formula; space group; system; functional; remark; result
LaInO3/SrHfO3 heterojunction (substrate: GdScO3(001)); -; -; an ML model of a dielectric-dependent hybrid with spin–orbit coupling; this method failed a lab check; hole barrier from the first layer into the second 0.76 eV
monoclinic ordered LaAl0.75Ga0.25Ni; P2_1/c, No. 14; -; ML-r2SCAN meta-GGA; -; predicted band gap 0.00 eV
(010) orthorhombic NdMoO4Cl surface; Pbam, No. 55; from the bulk band edges; ML-r2SCAN meta-GGA; 4f levels left out; ionization potential 8.17 eV
(110) cubic Na3InTe2 surface; Pn-3m, No. 224; -; ML-r2SCAN+rVV10; -; surface energy 0.32 J/m²
cubic Cr3Bi2O2; I2_13, No. 199; neutral O vacancy, oxygen-rich environment; ML-r2SCAN meta-GGA; -; defect formation energy 4.16 eV
tetragonal Ti4MoCo3; P4/mmm, No. 123; -; ML-r2SCAN meta-GGA; -; predicted band gap 0.00 eV
(421) cubic SrAuSi surface; P2_13, No. 198; -; ML-r2SCAN meta-GGA; -; surface energy 0.88 J/m²
(010) orthorhombic V3AlGe2Ru3 surface; Fdd2, No. 43; -; ML-r2SCAN meta-GGA; -; work function 4.46 eV
Ba4CaTi5O15; Cm; neutral O vacancy, O-rich; ML-r2SCAN meta-GGA; -; defect formation energy 5.14 eV
cubic HfVRh4; F-43m, No. 216; -; ML-r2SCAN meta-GGA; -; energy of formation -0.49 eV per atom
monoclinic CuInW2O8; C2/c, No. 15; Cu vacancy, in the growth environment that most promotes this defect; ML-r2SCAN with HSE06 band edges; further charges may be stable; formation energy with Fermi level in mid gap -0.34 eV
cubic Eu5RhIr2; I23, No. 197; -; ML-r2SCAN meta-GGA; -; plasma frequency 1.67 eV
monoclinic Ir3Te2Se4; C2/m, No. 12; -; ML-r2SCAN meta-GGA; -; plasma frequency 1.74 eV
Be2ZnFeNi6; I4mm; -; ML-r2SCAN meta-GGA; -; predicted band gap 0.00 eV
tetragonal BaO2; I4/mmm, No. 139; substitutional F impurity at the O site; ML-DD-RSH-CAM; further charges may be stable; transition level above valence band (0/-1) 2.68 eV
amorphous P-Si-Ta-O (cation ratio P:Si:Ta = 72:17:11); -; -; ML-r2SCAN+rVV10; a learned potential made the glass; density 3.02 g/cm³
(110) orthorhombic Cu2GeS3 surface; Cmc2_1, No. 36; from the bulk band edges; ML-HSE06 hybrid DFT; -; ionization potential 5.69 eV
tetragonal NbPd3(001) on monoclinic Y2GeO5(20-1); -; -; ML-r2SCAN+rVV10; this method failed a lab check; work of separation 1.92 J/m²
tetragonal Cs3Rb6Ca2Yb4Cl21; I4/mmm, No. 139; -; ML-r2SCAN meta-GGA; -; bulk modulus 22.7 GPa
orthorhombic MgMn2Nb2O8; Amm2, No. 38; temperature: 300 K; ML-r2SCAN+U; -; isotopically pure lattice thermal conductivity 3.9 W/(m K)
monoclinic Ta2VO3(PO4)3; Cc, No. 9; -; ML-HSE06 hybrid DFT; -; predicted band gap 3.27 eV
(001) orthorhombic RbPdH2 surface; Cmcm, No. 63; -; ML-r2SCAN meta-GGA; -; work function 2.73 eV
monoclinic BaSnSiO5; C2/c, No. 15; -; ML-r2SCAN meta-GGA; -; electronic permittivity by r2SCAN 3.34
GaN(10-10) with a ZrB12 overlayer; -; -; ML-r2SCAN meta-GGA; -; interface energy 1.76 J/m²